Compound  Method  Remark  E$_c$ − E$_F$ at the interface [eV]
MoSi$_2$N$_4$ monolayer/Td-MoTe$_2$  ML-r2SCAN+rVV10 with HSE06 band edges  this method failed a lab check  1.03
GaTe monolayer/VN(100)  ML-r2SCAN+rVV10 with HSE06 band edges  this method failed a lab check  0.41
h-BN monolayer/Ag(111)  ML-r2SCAN+rVV10 with HSE06 band edges  this method failed a lab check  2.67
monolayer BiOI on Sc(0001)  ML-r2SCAN+rVV10 with HSE06 band edges  this method failed a lab check  -0.79